Machine-learning estimates for known or invented materials (not simulated directly):

non-crystalline Al0.6Te0.4 was studied in ML-r²SCAN+rVV10 (remark: a learned potential made the glass), where its density ρ equals 4.11 g/cm3.

non-crystalline Bi0.64Al0.24Ti0.12O1.56 was studied in ML-r²SCAN+rVV10 (remark: a learned potential made the glass), where its density ρ equals 7.18 g/cm3.

Within ML-r²SCAN+rVV10, non-crystalline Ta0.75Sr0.19Al0.06O2.155 (remark: a learned potential made the glass) is found to have a density ρ of 6.99 g/cm3.

non-crystalline Zn0.89P0.11O1.165 was studied in ML-r²SCAN+rVV10 (remark: a learned potential made the glass), where its density ρ equals 5.09 g/cm3.

amorphous Co74B20W6 was studied in ML-r2SCAN meta-GGA (remark: a learned potential made the glass), where its density ρ equals 9.43 g/cm3.

non-crystalline Ti0.61Ta0.31Ba0.08O2.075 was studied in ML-r²SCAN+rVV10 (remark: a learned potential made the glass), where its density ρ equals 5.51 g/cm3.

amorphous Sn60Ge27Hf13 oxide was studied in ML-r²SCAN+rVV10 (remark: a learned potential made the glass), where its density ρ equals 6.34 g/cm3.

non-crystalline Ag3Si28Te69 was studied in ML-r²SCAN+rVV10 (remark: a learned potential made the glass), where its density ρ equals 4.80 g/cm3.

Within ML-r²SCAN+rVV10, amorphous S57Zn27Ge16 oxide (remark: a learned potential made the glass) is found to have a density ρ of 3.45 g/cm3.

Within ML-r²SCAN+rVV10, amorphous Ga30Sn12Sb58 (remark: a learned potential made the glass) is found to have a density ρ of 5.97 g/cm3.

a-B29Co63Ni8 was studied in ML-r2SCAN meta-GGA (remark: a learned potential made the glass), where its density ρ equals 8.12 g/cm3.

Within ML-r2SCAN meta-GGA, amorphous Co73B23Fe4 (remark: a learned potential made the glass) is found to have a density ρ of 8.26 g/cm3.

non-crystalline B0.43Si0.3Zr0.27O1.785 was studied in ML-r²SCAN+rVV10 (remark: a learned potential made the glass), where its density ρ equals 3.01 g/cm3.

non-crystalline Si0.8B0.2OxNy (N/(N+O) = 0.47) was studied in ML-r²SCAN+rVV10 (remark: a learned potential made the glass), where its density ρ equals 2.53 g/cm3.

a-B20Co13Ga67 was studied in ML-r2SCAN meta-GGA (remark: a learned potential made the glass), where its density ρ equals 6.37 g/cm3.

non-crystalline As8Bi22S70 was studied in ML-r²SCAN+rVV10 (remark: a learned potential made the glass), where its density ρ equals 3.94 g/cm3.

Within ML-r²SCAN+rVV10, non-crystalline Ge48S42Sn10 (remark: a learned potential made the glass) is found to have a density ρ of 4.23 g/cm3.

Within ML-r²SCAN+rVV10, amorphous Al43As17Se23Te17 (remark: a learned potential made the glass) is found to have a density ρ of 4.20 g/cm3.

amorphous Y2O3/Al2O3-doped HfO2 (11.2 mol% Y2O3 and 7.1 mol% Al2O3) was studied in ML-r²SCAN+rVV10 (remark: a learned potential made the glass), where its density ρ equals 8.12 g/cm3.

non-crystalline Sn0.63Bi0.21Ge0.16O1.895 was studied in ML-r²SCAN+rVV10 (remark: a learned potential made the glass), where its density ρ equals 6.63 g/cm3.

Within ML-r²SCAN+rVV10, non-crystalline Ga0.44In0.4Zn0.16O1.42 (remark: a learned potential made the glass) is found to have a density ρ of 6.01 g/cm3.

amorphous Hf71Sn16Si13 oxynitride with 32% N was studied in ML-r²SCAN+rVV10 (remark: a learned potential made the glass), where its density ρ equals 8.54 g/cm3.

Within ML-r²SCAN+rVV10, non-crystalline Pb0.57Na0.33Ti0.1OxNy (N/(N+O) = 0.25) (remark: a learned potential made the glass) is found to have a density ρ of 6.42 g/cm3.

Within ML-r²SCAN+rVV10, amorphous Zn20Te80 (remark: a learned potential made the glass) is found to have a density ρ of 5.59 g/cm3.

non-crystalline Si0.88Mg0.08Al0.04O1.9 was studied in ML-r²SCAN+rVV10 (remark: a learned potential made the glass), where its density ρ equals 2.29 g/cm3.

non-crystalline Nb0.51Lu0.49O2.01 was studied in ML-r²SCAN+rVV10 (remark: a learned potential made the glass), where its density ρ equals 6.72 g/cm3.

non-crystalline As15Ge21Si12Te52 was studied in ML-r²SCAN+rVV10 (remark: a learned potential made the glass), where its density ρ equals 4.98 g/cm3.

Within ML-r²SCAN+rVV10, non-crystalline K0.43Si0.39P0.18O1.445 (remark: a learned potential made the glass) is found to have a density ρ of 2.40 g/cm3.

Within ML-r²SCAN+rVV10, non-crystalline Zr0.81Y0.13La0.06O1.905 (remark: a learned potential made the glass) is found to have a density ρ of 5.53 g/cm3.

Within ML-r²SCAN+rVV10, amorphous Ta28Se60Te12 (remark: a learned potential made the glass) is found to have a density ρ of 6.95 g/cm3.

Within ML-r2SCAN meta-GGA, a-B14Fe80Ta6 (remark: a learned potential made the glass) is found to have a density ρ of 8.36 g/cm3.

non-crystalline Ge24S76 was studied in ML-r²SCAN+rVV10 (remark: a learned potential made the glass), where its density ρ equals 2.47 g/cm3.